Learned estimates of DFT results

ML-r²SCAN+rVV10 gives amorphous Ti80La20 oxide (remark: a learned potential made the glass) an energy of formation of -3.45 eV per atom.